Output of a DFT surrogate for known or invented materials (not calculations)

| Formula | Symmetry | Theory | Electron effective mass in the ab plane [m_e] |
|---|---|---|---|
| Mn₂Ba₃O₆ | I4/mmm | ML-r2SCAN+U | 0.85 |
| Ni₂SrK₃F₉ | P-3m1 | ML-r2SCAN+U | 11.1 |
| UCs₂OCl₅ | I4mm | ML-r2SCAN+U | 13.3 |
| ZnNiMg₃₀O₃₂ | P4/mmm | ML-r2SCAN+U | 17.3 |
| BaClF | P4/nmm | ML-r2SCAN+rVV10 | 0.51 |
| TlScMo2O8 | P-3m1 | ML-r²SCAN | 1.03 |
| Bi₃Rb₂NaF₁₂ | R-3m | ML-r²SCAN | 1.59 |
| (XeF2)(BrF5) | I4/m | ML-r2SCAN+rVV10 | 3.2 |
| LaHBrCl | R3m | ML-r2SCAN+rVV10 | 5.4 |
| FrNa2Ag3Sb2 | R-3m | ML-r2SCAN+rVV10 | 0.160 |
| TlKPb2Cl6 | R3 | ML-r2SCAN+rVV10 | 1.31 |
| VCoCu₂S₄ | I-42m | ML-r²SCAN | 2.35 |
| MgLiAs | P4/nmm | ML-r²SCAN | 0.33 |
| Cs2InGaTe4 | I-42m | ML-r2SCAN+rVV10 | 0.39 |
| Cr₃K₃SiS₈ | R-3m | ML-r²SCAN | 0.50 |
| KGeVCl₆ | P312 | ML-r2SCAN+U+rVV10 | 5.9 |
| ReNaRb₂O₄ | I-4 | ML-r²SCAN | 3.1 |
| NaBVCl₆ | P-31c | ML-r2SCAN+U | 10.7 |
| Tl2TaI2Cl4 | I4/mmm | ML-r2SCAN+rVV10 | 2.87 |
| ZnGeTeS₆ | P-31c | ML-r²SCAN | 0.33 |
| Tl2ZnF4 | P63/mmc | ML-r²SCAN | 0.58 |
| Li3CuO3 | P42/mnm | ML-r²SCAN | 1.42 |
| Ti₃Tb₂Li₂O₁₀ | I4/mmm | ML-r²SCAN | 0.42 |
| Rb4ZnSb2 | R-3m | ML-r2SCAN+rVV10 | 0.268 |
| Zr₄MnSrO₁₀ | R3m | ML-r2SCAN+U | 1.57 |
| Cd2Ge6AsI3F16 | R-3m | ML-r2SCAN+rVV10 | 0.65 |
| CoAlPbF₆ | P312 | ML-r2SCAN+U | 23.9 |
| ScCrWO6 | P-31c | ML-r2SCAN+U | 2.00 |
| CdTeAs₄PdO₁₂ | P-31c | ML-r2SCAN+rVV10 | 1.76 |
| NiSnF₆·6H₂O | R-3 | ML-r2SCAN+U | 0.61 |
| GaBeFeO6 | P42nm | ML-r2SCAN+U | 4.2 |
| Dy₃CeRb₄Se₈ | R-3m | ML-r2SCAN+rVV10 | 0.99 |